Predictions of a model fitted to DFT (not first-principles results)

Compound, Symmetry, Case, Functional, Remark, Result
K2MoBr5Cl, C2, -, ML-r2SCAN+U+rVV10, -, electron effective mass m* 1.7 m₀
amorphous Si60As40, -, -, ML-r2SCAN+rVV10, a learned potential made the glass, energy of formation ΔEf 0.1 eV atom⁻¹
"Al0.25Ga0.75As0.0625Sb0.9375–In0.0625Al0.9375P0.125Sb0.875 heterointerface, pseudomorphic on In0.3125Ga0.6875Sb(001)", -, -, ML-HSE06 + spin-orbit coupling, this method failed a lab check, hole barrier from the first layer into the second layer 0.4 eV
CeMnI6, P-31m, -, ML-r2SCAN+U+rVV10, -, enthalpy of formation -1.1 eV atom⁻¹
YCo2B2, I4/mmm, -, ML-r²SCAN, -, bulk resistivity at room temperature 12 μΩ cm
amorphous 53Ta2O5-47La2O3 (mol%), -, -, ML-r²SCAN, a learned potential made the glass, estimated electronic gap counting tail states 4.0 eV
Hg0.1875Cd0.8125S0.875Te0.125/Hg0.0625Zn0.9375Te on GaSb(001), -, -, ML-HSE06 + spin-orbit coupling, this method failed a lab check, electron barrier from the first layer into the second layer 1.3 eV
Ba7Ti6Si(BO3)14, R-3c, -, ML-r2SCAN+rVV10, -, estimated bandgap energy 3.1 eV
Zr2WAl, P4/mmm, -, ML-r²SCAN, -, estimated bandgap energy 0.0 eV
Ca2Ir3O8, R-3m, -, ML-r²SCAN, -, enthalpy of formation -1.6 eV atom⁻¹
Ba4NiO5, C2/m, -, ML-r²SCAN, -, enthalpy of formation -2.4 eV atom⁻¹
Ba2SrLi12Si6O21, P-1, -, ML-HSE06, -, estimated bandgap energy 6.7 eV
AgTh2V3O12, C2/c, -, ML-r²SCAN, -, hole effective mass 9 m₀
amorphous 55SiO2-36HfO2-9ZrO2 (mol%), -, -, ML-r2SCAN+rVV10, a learned potential made the glass, density (d) 4.8 g/cm³
Rh5Si3, Pbam, (1 2 1)-oriented surface, ML-r²SCAN, -, surface energy 2.0 J/m^2
Sr(IO3)(OH), Pnma, -, ML-r2SCAN+rVV10, without LO-TO splitting, highest optical phonon frequency at Γ 3775 cm⁻¹
LiErSe2, R-3m, temperature: 300, ML-r²SCAN, -, "isotropic average of the lattice thermal conductivity tensor at room temperature without isotopic disorder (phonon Boltzmann equation, r2SCAN meta-GGA) 2.5 W m⁻¹ K⁻¹"
Ba2SeI2, R-3m, (0001) surface, ML-r2SCAN+rVV10, -, surface energy 0.1 J/m^2
Zr2GaBi, P6_3/mmc, "pair of Ga_Zr and Zr_Ga antisite defects, charge: 0", ML-r²SCAN, -, swap energy ΔE_swap for two nearby atoms 3.2 eV
RbCaGaTe3, Cmcm, N substitutional on Te, ML-r2SCAN with HSE06 band edges, further charges may be stable, (+/0) donor level above the valence band 0.2 eV
Hf3Ni deposited on Al2O3, -, -, ML-r²SCAN, a learned potential made the glass, work per unit area to separate the interface without relaxation 3.7 J/m^2
β-AlGaO3/β-In0.5Ga1.5O3 on β-Al2O3(001), -, -, an ML model of a dielectric-dependent hybrid + spin-orbit coupling, this method failed a lab check, hole barrier from the first layer into the second layer -0.4 eV
Ra13Nd3Al8Ta8O48, I-4, "neutral O monovacancy, O-rich", ML-r²SCAN, -, E_form 6.2 eV
K3Ag3As2, R-3m, "Ti substitutional on Ag, in the growth regime where the defect forms most readily", ML-r2SCAN+rVV10 with HSE06 band edges, further charges may be stable, formation energy for EF in the middle of the band gap 2.6 eV